Within ML-r²SCAN, InTaN (space group I4/mmm) is found to have a rigidity modulus of 59 GPa.
Within ML-r²SCAN, La2CdNbO6 (space group P21/c) is found to have a rigidity modulus of 47.2 GPa.
Within ML-r²SCAN+rVV10, ZrTiWS7 (space group Pm) is found to have a rigidity modulus of 25.7 GPa.
LaPdCuGa (space group R3m) was studied in ML-r²SCAN, where its rigidity modulus equals 27.0 GPa.
Y2HfTa2Ge4 (space group P41) was studied in ML-r²SCAN, where its rigidity modulus equals 86 GPa.
Within ML-r²SCAN, AuTlF (space group C2) is found to have a rigidity modulus of 9.7 GPa.
BaCaGaCuP2 (space group P4/nmm) was studied in ML-GGA-PBEsol, where its rigidity modulus equals 30.4 GPa.
Within ML-r²SCAN+U, CaLaCrTaO6 (space group Pc) is found to have a rigidity modulus of 68 GPa.
CaZnSi2N4 (space group Cmcm) was studied in ML-r²SCAN, where its rigidity modulus equals 99 GPa.
Within ML-r²SCAN+rVV10, Ra2MgAs2 (space group Ibam) is found to have a rigidity modulus of 17.6 GPa.
Li8Mg4Hg3ZnP8 (space group Pm) was studied in ML-r²SCAN, where its rigidity modulus equals 38.2 GPa.
Within ML-r²SCAN+rVV10, KCuTe3 (space group P21/m) is found to have a rigidity modulus of 11.1 GPa.
ZrVAt6 (space group P-31m) was studied in ML-r²SCAN+rVV10, where its rigidity modulus equals 7.9 GPa.
Sc2Ni6Pd15Rh6 (space group Pnma) was studied in ML-r²SCAN, where its rigidity modulus equals 67 GPa.
TiBe6Ru2 (space group C2/m) was studied in ML-r²SCAN, where its rigidity modulus equals 120 GPa.
La3CuTe2 (space group Fddd) was studied in ML-r²SCAN, where its rigidity modulus equals 23.8 GPa.
TaV2C2 (space group C2/m) was studied in ML-r²SCAN, where its rigidity modulus equals 143 GPa.
Within ML-r²SCAN, Ca2Sn2TeRuO10 (space group Pbca) is found to have a rigidity modulus of 56 GPa.
Within ML-r²SCAN, Mn2Fe3Al4 (space group P1) is found to have a rigidity modulus of 63 GPa.
Within ML-r²SCAN+D4, Be2SiSe4 (space group I-42m) is found to have a rigidity modulus of 36.9 GPa.
HfScIn10Ag4Rh4 (space group P4/mmm) was studied in ML-r²SCAN, where its rigidity modulus equals 35.7 GPa.
As2F9 (space group Cc) was studied in ML-r²SCAN+U+rVV10, where its rigidity modulus equals 6.5 GPa.
Within ML-r²SCAN, Sc2Ti3N6 (space group C2/m) is found to have a rigidity modulus of 152 GPa.
Ti4WC5 (space group R-3m) was studied in ML-r²SCAN, where its rigidity modulus equals 216 GPa.
MgWCo2 (space group R-3m) was studied in ML-GGA-PBEsol, where its rigidity modulus equals 77 GPa.
CeY5HfAgB8O24 (space group P-1) was studied in ML-r²SCAN, where its rigidity modulus equals 56 GPa.
Within ML-r²SCAN, BaCu2SnO4 (space group C2/m) is found to have a rigidity modulus of 31.5 GPa.
RbAgIn2Te4 (space group C2/c) was studied in ML-r²SCAN+rVV10, where its rigidity modulus equals 9.7 GPa.
Within ML-r²SCAN, Ti2PoO6 (space group P-1) is found to have a rigidity modulus of 65 GPa.
Within ML-r²SCAN, SnB3O6 (space group P21/c) is found to have a rigidity modulus of 21.4 GPa.
Cs3GaAs2 (space group Pbca) was studied in ML-r²SCAN+rVV10, where its rigidity modulus equals 6.9 GPa.
Within ML-r²SCAN, AuAlSiSe4 (space group I-4) is found to have a rigidity modulus of 21.3 GPa.